A fitted model's guesses for real and hypothetical materials (not first-principles results).

Calculations on a film of tetragonal MgF2 (101) on hexagonal MoTe2 (0001) with ML-r2SCAN+rVV10 (remark: this method failed a lab check) yield a work per unit area to separate the interface into two free surfaces of 0.28 J/m².
Calculations on CaCdO2 in P-42_1c with ML-DFT-HSE06 yield a high-frequency dielectric constant of 3.64.
With ML-RPBE, we obtain for a (10-10) slab of GaRuO2 in P6_3/mmc a ΔE_H (RPBE) of -0.33 eV.
With ML-DFT-r2SCAN, we obtain for the (111) surface of SmAgTiO4 in P-421m an oxygen adsorption energy calculated with the r²SCAN functional of 2.33 eV.
With ML-DFT-r2SCAN, we obtain for crystalline TaTiN2 on top of HfSiO4 (remark: a learned potential made the glass; this method failed a lab check) an effective workfunction Φ_eff of 5.00 eV.
With an ML model of the study of adsorption in HSE06 (starting from r2SCAN+rVV10's structures), we obtain for a (110) slab of CuNbSe2 in Pbca a ΔE_ads(CO) at the HSE06 level of -1.12 eV.
With ML-RPBE, we obtain for a (001) slab of CeTh3S8 in I4/mmm a RPBE-calculated adsorption energy E_ads for CO of -0.16 eV.
With an ML model of a learned potential, we obtain for amorphous Mg38Si37Ta25 oxide a density (d) of 4.23 g/cm³.
Calculations on Sr4GeBr4 in C2/m with ML-r2SCAN+rVV10 (remark: without LO-TO splitting) yield a highest Γ-point phonon frequency of 178 cm-1.
With ML-r2SCAN+rVV10, we obtain for R-3m CdCl2(0001) on P63/mmc Na3As(0001) (remark: this method failed a lab check) a work per unit area to separate the interface into two free surfaces of 0.25 J/m².
Calculations on CrTi5As6 in P4mm with ML-DFT-r2SCAN yield an estimated VBM–CBM gap of 0.00 eV.
Calculations on MgCdSe2 in Pna2_1 with ML-DFT-HSE06 yield an estimated VBM–CBM gap of 2.64 eV.
With ML-r2SCAN+rVV10, we obtain for amorphous TiZnOx (Ti:Zn = 51:49) (remark: a learned potential made the glass) an elastic modulus (E) of 108 GPa.
Calculations on GeAsTe3 in R-3 with ML-r2SCAN+rVV10 yield an estimated VBM–CBM gap of 0.52 eV.
Calculations on the interface between ZrIr2 and ZnO (10-10) with ML-DFT-r2SCAN yield an energy per unit interface area of -0.48 J/m².
With ML-r2SCAN with HSE06 band edges, we obtain for PdSn on AlN(10-10) (remark: this method failed a lab check) an n-SBH of 3.02 eV.
Calculations on Zn4TeSe3 in P-43m with ML-vdW-DF-cx yield an estimated VBM–CBM gap of 1.00 eV.
With ML-DFT-HSE06, we obtain for a (11-20) slab of La3Si7AgTe7S9 in P6_3 (from the bulk band edges) an ionisation energy of 5.71 eV.
With ML-DFT-HSE06, we obtain for N on O's site in CaSn(PO4)2 in C2/c (remark: further charges may be stable) a (0/+) donor level above the valence band of 0.58 eV.
With ML-r2SCAN with HSE06 band edges, we obtain for the V_S defect in copper magnesium tin sulfide (Cu2MgSnS4) in I-42m (in the growth limit that most favours this defect) (remark: further charges may be stable) a defect formation enthalpy with the Fermi energy at midgap of 1.26 eV.
With an ML model of a dielectric-dependent hybrid+SOC, we obtain for the β-Al0.25In0.5Ga1.25O3–β-Al1.5In0.25Ga0.25O3 heterointerface on a (−201) β-Ga2O3 substrate (remark: this method failed a lab check) an Ec(second layer) - Ec(first layer) of 1.03 eV.
Calculations on amorphous Al53Si47 oxynitride with 37% N with ML-DFT-r2SCAN (remark: a learned potential made the glass) yield a static dielectric constant of 7.9.
With ML-r2SCAN+rVV10, we obtain for CdSr2BeTe4 in P-42m a K0 of 37.7 GPa.
With ML-DFT-HSE06, we obtain for amorphous Si-Sc-Sr-O-N (cation ratio Si:Sc:Sr = 77:12:11, N/(N+O) = 0.26) (remark: a learned potential made the glass) an estimated band gap including tail states of 4.47 eV.